Estimated by a model fitted to DFT

crystal; theory; remark; ideal work of separation [J m-2]
cubic AlP (111)A/InSe (0001) (P-6m2) junction; estimated r2SCAN+rVV10; -; 0.54
β-Co (100)/hexagonal Pt2Si3 (10-10) junction; estimated r2SCAN+rVV10; -; 3.44
film of Ca (111) on GaN (10−10); estimated r2SCAN+rVV10; this method failed its lab check; 2.03
orthorhombic NiGe (101)/rhombohedral GeTe (11-20) junction; estimated r2SCAN+rVV10; this method failed a lab check: work of separation; 1.43
hexagonal Zr3Al3C5 (0001)/pyrite CuS2 (110) junction; estimated r2SCAN+rVV10; -; 2.29
tetragonal WSi2 (001)/trigonal Ni2In3 (10-10) junction; estimated r2SCAN+rVV10; -; 2.83
P63/mmc NbSe2(0001) on Pm-3m YPd3(111); estimated r2SCAN+rVV10; -; 1.99
R-3m Sr3V2O8(0001) on R-3 CaPtF6(01-12); estimated r2SCAN+rVV10; -; 0.43